Ba4SrO5 (R-3m) by ML-DFT (r2SCAN) => effective hole mass for density of states calculations 4.1 m_e
monoclinic KNaAl2F8 (P21/c, no. 14) by ML-r²SCAN+rVV10 => effective hole mass for density of states calculations 19.6 m_e